Surrogate-model predictions

{"formula": "Fm-3m Ni(110) on R-3m SnSb2Te4(0001)", "xc": "ML-r²SCAN+rVV10", "remark": "this method failed a lab check: work of separation", "ideal work of separation [J/m^2]": 2.19}